Estimated by a model fitted to DFT

crystal; theory; remark; result
Pm-3m NbIr3(111) on Fm-3m Co2FeSi(110); ML-predicted r²SCAN+rVV10; -; work per unit area to separate the interface into two free surfaces 4.8 J/m2
MoSi₂ (001) [I4/mmm] grown on TaTe₂ (201̄) [C2/m]; ML-predicted r²SCAN+rVV10; -; work per unit area to separate the interface into two free surfaces 0.87 J/m2
PrB₆ (111) [Pm3̄m] grown on ZrSe₂ (0001) [P3̄m1]; ML-predicted r²SCAN+rVV10; this method failed a lab check: work of separation; work per unit area to separate the interface into two free surfaces 0.47 J/m2
ZrTe₃ (001) [P2₁/m] grown on AlAsO₄ (011̄2) [P3₁21]; ML-predicted r²SCAN+rVV10; this method failed a lab check: work of separation; work per unit area to separate the interface into two free surfaces 0.45 J/m2
WC (101̄0) [P6̄m2] grown on Cu₃Sn (021) [Pmmn]; ML-predicted r²SCAN+rVV10; -; work per unit area to separate the interface into two free surfaces 2.47 J/m2
BaTiO₃ (112̄0) [R3m] grown on RbErS₂ (101̄4) [R3̄m]; ML-predicted r²SCAN+rVV10; -; work per unit area to separate the interface into two free surfaces 0.81 J/m2
CdSnAs₂ (100) [I4̄2d] grown on TiCoSb (110) [F4̄3m]; ML-predicted r²SCAN+rVV10; -; work per unit area to separate the interface into two free surfaces 1.69 J/m2
Y₃Ge₅ (001) [Fdd2] grown on BaAg₅ (101̄0) [P6/mmm]; ML-predicted r²SCAN+rVV10; -; work per unit area to separate the interface into two free surfaces 1.5 J/m2
Hf(0001) on N-ended Ta2N(0001) (ε-Fe2N structure); ML-predicted r²SCAN+rVV10; this method has passed no lab check, and failed one on pairs that react; reversible work per unit area to separate the interface into two free surfaces 5.42 J/m2
NaCl (100) [Fm3̄m] grown on ZnP₂ (001) [P4₃2₁2]; ML-predicted r²SCAN+rVV10; -; work per unit area to separate the interface into two free surfaces 0.27 J/m2
PtCoO₂ (0001) [R3̄m] grown on MoS₂ (0001) [P6₃/mmc]; ML-predicted r²SCAN+rVV10; this method failed a lab check: work of separation; work per unit area to separate the interface into two free surfaces 2.51 J/m2
Pm-3m CuAu3(111) on Pn-3m SiC2N4(111); ML-predicted r²SCAN+rVV10; this method failed a lab check: work of separation; work per unit area to separate the interface into two free surfaces 0.81 J/m2
In (110) [I4/mmm] grown on Na₂PtO₂ (010) [Immm]; ML-predicted r²SCAN+rVV10; this method failed a lab check: work of separation; work per unit area to separate the interface into two free surfaces 0.81 J/m2
TiB₂ (0001) [P6/mmm] grown on CoSn (101̄0) [P6/mmm]; ML-predicted r²SCAN+rVV10; -; work per unit area to separate the interface into two free surfaces 4.38 J/m2
Ir₃Si (101) [I4/mcm] grown on CaGa₄O₇ (100) [C2/c]; ML-predicted r²SCAN+rVV10; this method failed a lab check: work of separation; work per unit area to separate the interface into two free surfaces 2.15 J/m2
Co₂Al₉ (101) [P2₁/c] grown on YGe₃ (021) [Cmcm]; ML-predicted r²SCAN+rVV10; -; work per unit area to separate the interface into two free surfaces 2.39 J/m2